Sr9Cu7In14 (Fm-3m, #225), (111) face by ML-r2SCAN => surface energy 0.66 J/m2
Ca4Al6O13 (I-43m), F on O's site, in the growth that favours it most by ML-r²SCAN with HSE06 band edges (remark: further charges may be stable) => formation energy with Fermi level in mid gap -0.89 eV
Co3PtO6 (P2/m) by ML-r2SCAN => static dielectric constant 14.3
Ni2Si(Ta2O7)2 (C2/c), (001) surface, from the bulk band edges by ML-r²SCAN+U => ionization potential 7.69 eV
YNiGe2 (Cmcm, #63) by ML-r2SCAN (remark: without LO-TO splitting) => highest zone-center phonon 295 cm-1
Mg2Si9GePd8 (P4/nmm, #129), interstitial palladium diffusion, path: the easiest by ML-r²SCAN on a learned potential's paths => migration barrier 0.70 eV
MgAg5Au5 (P-1, #2) by ML-r2SCAN => plasma frequency 7.04 eV
Ni6VSe2 (R-3m, #166), (0001) face by ML-RPBE => adsorption energy of N by RPBE 1.94 eV
BaCuGaP2 (P2_1/c, #14), (110) face by ML-r2SCAN => ionization potential 3.38 eV
Zn0.875Cd0.125Se/AlAs on InP(001) by ML-HSE06+SOC (remark: this method failed a lab check) => electron barrier from the first layer into the second 0.26 eV
Ba5Pm7Tl2Sn2N4 (P2/m, #10), (11-1) face by ML-r2SCAN => surface energy 0.74 J/m2
SiC(110) [F-43m]/cubic Co2MnSi(110) interface by ML-r²SCAN+rVV10 (remark: this method failed a lab check) => work of separation 3.82 J/m²